Co2La2NP2 (C2/m), neutral vacancy on the N sublattice, nitrogen chemical potential at its upper limit | ML-r²SCAN | E_form 2.3 eV